These calculated values have been blurred a little, so none is exact.

Method: approximate DFT (r2SCAN); property: upper bound on the migration barrier in the (1 0 0) plane; structure: migration of the Y_Hf–V_Hf pair in monoclinic HfO₂ (q=-5) (remark: The guest and the vacancy have formal charges of one sign, so they may repel, and be kept together only by the definition); value: about 3.44 eV.
For the (1-/0) defect level below the bottom of the conduction band for the titanium–vacancy complex (Ti_Mg–V_O) in B1 MgO, the approximate hybrid DFT (HSE06) value is 0.50 eV.
At the approximate HSE06 (VASP, unrelaxed) level, the electron Schottky barrier shift ΔφBn for In_Ge at the a-Ti₀.₅₀(Si,Ge)0.50/Si₀.₅Ge₀.₅ contact (plane 4, site 3, 2 Ge + 2 Si neighbours, sample 10) is about 0.71 eV.
The value we adopt for the approximate r²SCAN+rVV10 with HSE06 band edges VBO (PbI₂ − GeSe) of GeSe on PbI2 (remark: this method failed a lab check: barrier for holes) is about -1.91 eV.
